Estimates, from a fitted model

Each compound, then its ML-estimated enthalpy of formation from the elements [eV/atom]
RbPrF4 is -3.96
IN is 0.57
NdNi4Pd intermetallic is -0.36
CePd3Cl9 is -1.30
Cd2N6 is 0.53
rubidium sodium beryllium arsenide (Rb3NaBeAs2) is -0.50
thallium chromium ruthenium selenide (Tl2Cr2RuSe6) is -0.52
cesium potassium yttrium chloride (Cs2KYCl6) is -2.51
europium iodide (EuI3) is -1.50
rubidium nickel sulfide (Rb2Ni4S5) is -0.78
Zr5Cu6Si2Rh2 is -0.61
Sr2Li3P2I3O16 is -2.00
manganese tungsten oxide (MnW6O13) is -2.04
cerium holmium oxide (CeHo6O11) is -3.91
Ni2Cu is -0.01
Zr3Ir5 intermetallic is -0.79